Crystal, Space group, System, Functional, Remark, Result
"amorphous ZrO2/crystalline Zr3TaC4 interface, with 2 interfacial O atoms per nm²", -, -, ML-r2SCAN, a learned potential made the glass; this method failed a lab check, effective work function 3.6 eV
Nd2W3O12, Cm, -, ML-HSE06, -, electronic permittivity 3.2
Sr6RhZn2, P21/c, (110) surface, ML-r2SCAN, -, surface energy 0.4 J/m2
Ba2InAsO, "P2_1/m, no. 11", -, ML-r2SCAN+rVV10, -, estimated band gap 0.4 eV